Estimated by a model fitted to DFT

α-quartz SiO2, empty Si lattice site directly beside the Fe_Si substitutional defect / surrogate HSE06 (remark: shallow levels aren't counted) / -3/-4 level, VBM-referenced: 6.18 eV
m-HfO2, nearest-neighbor pair of a nickel atom at an interstitial site and a Mn_i interstitial / ML-predicted HSE06 (remark: shallow levels aren't counted) / +4/+3 thermodynamic level (from VBM): 1.73 eV
α-Al2O3 (R-3c), one Ga atom in place of a host Al atom in the first coordination shell of interstitial Ni / ML-HSE06 (remark: shallow levels aren't counted) / transition level for +1/0 relative to the VBM: 4.23 eV
diamond cubic Si (Fd-3m), N on the Si site paired with a K atom at an interstitial site / surrogate HSE06 (remark: shallow levels aren't counted) / transition level for +1/0 relative to the VBM: 0.14 eV
4H-SiC (P63mc), single Si vacancy paired with Cr occupying one Si site at nearest-neighbour distance / ML-HSE06 (remark: shallow levels aren't counted) / +1/0 level relative to the VBM: 0.59 eV
HfZrO4 (Pc), nearest-neighbour pair of the Sc-on-Zr substitution and the Fe-on-Zr substitution, an ordered alloy / estimated HSE06 (remark: shallow levels aren't counted) / +1/0 charge-state transition energy above the VBM: 0.76 eV
wurtzite GaN, nearest-neighbor pair of substitutional Sn on the Ga sublattice and Hf on the Ga site / ML-estimated HSE06 (remark: shallow levels aren't counted) / transition level above valence band (+2/+1): 3.09 eV
wurtzite AlN (P63mc), complex of As at a N site and Ge on the Al site / ML-estimated HSE06 (remark: shallow levels aren't counted) / thermodynamic charge transition level (+1/-1) from the valence band: 4.53 eV
monoclinic ZrO2, Ba_Zr-C_O pair / ML-HSE06 (remark: shallow levels aren't counted) / energy of the +6/+4 transition above the valence band top: 0.6 eV